Predictions of a model fitted to DFT for possibly hypothetical materials (not calculations)

formula & symmetry & case & method & remark & result \\
\hline
KNd2AgS4 & Cmcm & (001) surface, from the bulk band edges & ML-DFT (r2SCAN) & 4f levels left out & E_vac − E_VBM 5.2 eV \\
CdSe4Zn3 & P-43m, no. 215 & gold substitutional on zinc, in the growth that favours it most & ML-r2SCAN+rVV10 with HSE06 band edges & further charges may be stable & defect formation enthalpy with the Fermi energy at midgap 0.8 eV \\